Read every value below as a machine-learned estimate of what the stated method would give, not as a calculation or measurement. Some random noise has been added.

For the ruthenium (0001)/B-type pentoxide-type niobium pentoxide (111) interface after the addition of B at 0.75 monolayer coverage (remark: this method failed a lab check: a work of adhesion's change between two substrates), the estimated r2SCAN+rVV10 work of separation (relaxed separated slabs minus the joined interface, per unit area, with the impurity on its preferred side) is 1.30 J/m^2.
For the interface segregation energy of Be at a site normally held by Si placed at the gold (fcc)-on-silicon (111) interface (remark: an idealized interface), estimated r2SCAN yields -2.2 eV.
According to estimated HSE06, the association energy for neutral defects (isolated defects minus complex) for a complex of Cd on the Hf site and Ru on the Hf site in HfO2 (Pca21) equals about 1.3 eV.
Result for α-Ge containing Nb at an interstitial site attached to the Ga3V cluster, estimated HSE06 level, interstitial detachment energy (cost of moving the added interstitial far from the cluster, all species neutral): about 2.8 eV.
In this work, the impurity-modified work of separation for platinum (111) bonded to B-terminated rhenium diboride-type rhenium diboride (0001) with 1 ML of Ti in between (remark: this method has passed no lab check, and failed one on pairs that react) at the estimated r2SCAN+rVV10 level is 7.07 J/m^2.
When a Zr–Cl defect pair (Zr_Ge–Cl_i) in Ge is treated with estimated HSE06, the binding energy (positive if they attract) (between neutral defects) is 2.2 eV.
Question: For a Si dopant on a N site paired with a Hf dopant on a B site in h-boron nitride (P6<sub>3</sub>/mmc), what is the binding energy E<sub>b</sub> (neutral defects, positive if bound) in estimated HSE06? Answer: about 3.55 eV.
